## CuTi3P4 (#65)
ML-r2SCAN, quasi-harmonic to first order results
average linear CTE at 300 K (r2SCAN): 11.0 10⁻⁶/K

## monolayer MoSi2N4 supported on NiSi2(110)
ML-r2SCAN+rVV10 results
unrelaxed work of separation W_sep: 0.34 J/m²